Machine-learning estimates, not calculations

cubic Ca (100) deposited on rhombohedral NaInS2 (10-14) by ML-predicted r2SCAN+rVV10 (remark: this method failed a lab check: work of separation) → work of separation W_sep 2.34 J m⁻²
tetragonal Zr5Te4 (110) deposited on tetragonal YSi2 (001) by ML-predicted r2SCAN+rVV10 → work of separation W_sep 1.12 J m⁻²
hexagonal NbN (10-12) deposited on cubic SnTe (100) by ML-predicted r2SCAN+rVV10 (remark: this method failed a lab check: work of separation) → work of separation W_sep 2.45 J m⁻²
P63/mmc WB2(0001) on R-3m Ti5Al2C3(0001) by ML-predicted r2SCAN+rVV10 → work of separation W_sep 7.04 J m⁻²
orthorhombic Cr3C2 (101) deposited on rhombohedral SnSb2Te4 (0001) by ML-predicted r2SCAN+rVV10 (remark: this method failed a lab check: work of separation) → work of separation W_sep 1.71 J m⁻²
orthorhombic PtSi (011) deposited on cubic YZn (111) by ML-predicted r2SCAN+rVV10 → work of separation W_sep 3.17 J m⁻²
R-3m PtTe(0001) on P-4m2 InGaAs2(100) [zincblende (110)] by ML-predicted r2SCAN+rVV10 (remark: this method failed a lab check: work of separation) → work of separation W_sep 0.41 J m⁻²
I4/m Ti4O5(100) on I41md TaP(001) by ML-predicted r2SCAN+rVV10 → work of separation W_sep 3.5 J m⁻²
P-3m1 TiTe2(0001) on I-42d MgGeP2(110) by ML-predicted r2SCAN+rVV10 (remark: this method failed a lab check: work of separation) → work of separation W_sep 0.26 J m⁻²
orthorhombic Pd7Se4 (010) deposited on cubic MgS (100) by ML-predicted r2SCAN+rVV10 (remark: this method failed a lab check: work of separation) → work of separation W_sep 0.87 J m⁻²
CrSi2-type NbGe2 (10-11) deposited on tetragonal Hf3Te2 (001) by ML-predicted r2SCAN+rVV10 → work of separation W_sep 0.84 J m⁻²
body-centered cubic Ta (100) deposited on tetragonal SrMoO4 (001) by ML-predicted r2SCAN+rVV10 (remark: this method failed a lab check: work of separation) → work of separation W_sep 1.89 J m⁻²
orthorhombic ZrSi (001) deposited on tetragonal AgGaSe2 (101) by ML-predicted r2SCAN+rVV10 (remark: this method failed a lab check: work of separation) → work of separation W_sep 1.49 J m⁻²
P63/mmc Os(0001) on C2/m TaSb2(10-1) by ML-predicted r2SCAN+rVV10 → work of separation W_sep 2.5 J m⁻²
trigonal Ta2C (0001) deposited on tetragonal CoPt (001) by ML-predicted r2SCAN+rVV10 → work of separation W_sep 6.11 J m⁻²
cubic TiC (100) deposited on orthorhombic LaAsTe (100) by ML-predicted r2SCAN+rVV10 (remark: this method failed a lab check: work of separation) → work of separation W_sep 0.65 J m⁻²
I4/mmm Gd2BiO2(001) on F-43m GaAs(110) by ML-predicted r2SCAN+rVV10 (remark: this method failed a lab check: work of separation) → work of separation W_sep 1.77 J m⁻²
body-centered tetragonal Pa (110) deposited on hexagonal Y5Ge3 (0001) by ML-predicted r2SCAN+rVV10 → work of separation W_sep 2.5 J m⁻²
Fm-3m HgPo(100) on Pm-3m TiRu(110) by ML-predicted r2SCAN+rVV10 → work of separation W_sep 2.53 J m⁻²
B2 NdCd (110) deposited on TiO2 (101) (P4_2/mnm) by ML-predicted r2SCAN+rVV10 (remark: this method failed a lab check: work of separation) → work of separation W_sep 1.84 J m⁻²
hexagonal Be (10-10) deposited on tetragonal MoO2 (001) by ML-predicted r2SCAN+rVV10 → work of separation W_sep 3.2 J m⁻²
Pm-3m PdCu3(110) on P63mc AlN(11-20) by ML-predicted r2SCAN+rVV10 (remark: this method failed a lab check: work of separation) → work of separation W_sep 2.09 J m⁻²
α-CaF2 (111) deposited on trigonal Pr2O2S (0001) by ML-predicted r2SCAN+rVV10 → work of separation W_sep 1.52 J m⁻²
Fm-3m PbSe(111) on Fm-3m SrSe(100) by ML-predicted r2SCAN+rVV10 → work of separation W_sep 0.34 J m⁻²